Output of a DFT surrogate for possibly hypothetical materials

| Compound | Space group | Method | Plasma frequency [eV] |
|---|---|---|---|
| orthorhombic Zr-Pd-Ir compound Zr6PdIr5 | Cmmm, orthorhombic | ML-r²SCAN | 4.99 |
| monoclinic Ba-Ni-Ga compound BaNiGa | C2/m, monoclinic | ML-r²SCAN+rVV10 | 3.11 |